Machine-learning estimates, not calculations

Task: estimate the estimated HSE06 result for an extra, interstitial H atom beside Cd on the Hf site in baddeleyite-type HfO2 (remark: shallow levels aren't counted).
Answer: location of ε(0/-1) above the valence band edge 0.89 eV